Properties predicted by machine learning for possibly hypothetical materials (not first-principles results).

compound & space group & system & method & remark & result \\
\hline
FeIn$_5$O$_{18}$V$_2$Zn$_4$ & C2/m & - & ML-r2SCAN & - & bulk modulus B 158 GPa \\
MgNi$_4$Te$_8$ & P-3m1 & - & ML-r2SCAN & - & heat of formation -0.3 eV per atom \\
GeNb$_2$Zr & Cmcm & (001) facet & an ML model of the study of adsorption in HSE06+D4 (starting from r²SCAN's structures) & - & adsorption energy of sulfur from HSE06 with the D4 dispersion correction -3.9 eV \\
monolayer GaTe on Zn(10-10) & - & - & ML-r²SCAN+rVV10 & - & unrelaxed work of adhesion 0.3 J m⁻² \\
Mo$_2$O$_8$Th & P-3m1 & single Mo ↔ Th site swap, charge: 0 & ML-r²SCAN+rVV10 & - & antisite pair formation energy (nearby sites) 4.5 eV \\
Ca5V3O13 & P63/m & - & ML-r²SCAN and HSE06 & - & ε$_s$ 10 \\
La$_2$NiS$_6$Sn & Pmn2$_1$ & - & ML-HSE06 & - & predicted electronic band gap 1.6 eV \\
NP$_3$V$_4$ & P6$_3$/mmc & - & ML-r2SCAN & - & α$_V$/3 at room temperature 8 ppm/°C \\
Cu3W3S8 & R-3m & - & ML-r2SCAN & - & heat of formation -0.6 eV per atom \\
CoGe$_2$Mn & Pmn2$_1$ & - & ML-r2SCAN & without LO-TO splitting & ω$_{max}$(Γ) 295 cm^-1 \\
AsGe$_2$La$_6$ & P-62m & - & ML-r2SCAN & - & plasma frequency 1.6 eV \\
orthorhombic O$_3$RuSr & - & neutral V$_{\mathrm{Ru}}$, μ_Ru at the Ru-rich limit & ML-r2SCAN & - & defect formation energy 1.5 eV \\
GeS$_2$ & P4$_2$/nmc & H$_{\mathrm{S}}$, Δμ at the growth limit of lowest defect ΔH$_f$ & ML-r²SCAN+rVV10 with HSE06 band edges & further charges may be stable & formation energy with the Fermi level at midgap 1.3 eV \\
TiS$_2$/WSe$_2$ monolayer junction & - & - & ML-r²SCAN+rVV10 & - & unrelaxed work of adhesion 0.3 J m⁻² \\
In$_{67}$P$_7$S$_{26}$ glass & - & - & ML-r2SCAN & a learned potential made the glass & static k value 28 \\
amorphous Bi78La15Si7 oxide & - & - & ML-r2SCAN & a learned potential made the glass & static k value 24 \\
Ga$_8$Si$_4$S$_{88}$ glass & - & - & ML-r²SCAN+D3 & a learned potential made the glass & formation energy -0.1 eV per atom \\
Co$_3$Ni & Fm-3m & - & ML-r2SCAN & - & plasma frequency 7.4 eV \\
bilayer Sb2TeSe2 & - & - & ML-r²SCAN+rVV10 & this method failed a lab check & work of separation W$_{sep}$ 0.31 J m⁻² \\
AlGeSe & Pnna & P$_{\mathrm{Se}}$, Δμ at the growth limit of lowest defect ΔH$_f$ & ML-r²SCAN+rVV10 with HSE06 band edges & further charges may be stable & formation energy with the Fermi level at midgap 0.7 eV \\
MgNiO$_{12}$P$_4$ & C2/c & - & ML-r²SCAN+U & - & heat of formation -2.4 eV per atom \\
Ag$_2$F$_6$Ge & P-3m1 & - & ML-r2SCAN & - & bulk modulus B 51 GPa \\
Fm-3m Al(100)/P4/nmm Ba$_2$OTe(001) interface & - & - & ML-r²SCAN+rVV10 with HSE06 band edges & this method failed a lab check & E$_c$ − E$_F$ at the interface 0.9 eV \\
β-Al0.25In0.25Ga1.5O3/β-AlGaO3 on β-Al0.75In0.5Ga0.75O3(010) & - & - & an ML model of a dielectric-dependent hybrid with spin–orbit coupling & this method failed a lab check & valence-band edge of β-Al$_{0.25}$In$_{0.25}$Ga$_{1.5}$O$_3$ above that of β-AlGaO$_3$ 0.0 eV \\